BaNa2SrP2S8 (space group I-4)
functional: ML-r²SCAN
electron effective mass m*: 1.08 mₑ

CsNa2CuS2 (space group I4/mmm)
functional: ML-r²SCAN+rVV10
electron effective mass m*: 0.46 mₑ

B14H24N6O12S2Zn (space group P-1)
functional: ML-r²SCAN+rVV10
electron effective mass m*: 3.6 mₑ

K3LiIrO4 (space group C2/c)
functional: ML-r²SCAN
electron effective mass m*: 22.6 mₑ

Ba3Zr2WO9 (space group C2/m)
functional: ML-r²SCAN+U
electron effective mass m*: 0.69 mₑ

Ba4Ga2Te2S5 (space group P4/mbm)
functional: ML-r²SCAN+rVV10
electron effective mass m*: 1.06 mₑ

AgHgI3 (space group Pna21)
functional: ML-r²SCAN+rVV10
electron effective mass m*: 0.37 mₑ

LaAgOSe (space group C2/m)
functional: ML-r²SCAN
electron effective mass m*: 0.36 mₑ

CaCoNpO5 (space group C2/c)
functional: ML-r²SCAN+U
electron effective mass m*: 3.8 mₑ

BaHfCl6 (space group C2/c)
functional: ML-r²SCAN+rVV10
electron effective mass m*: 3.2 mₑ

FrEuMo2O8 (space group I-4)
functional: ML-r²SCAN
electron effective mass m*: 31 mₑ

CoPtPO6 (space group P42nm)
functional: ML-r²SCAN+U
electron effective mass m*: 2.53 mₑ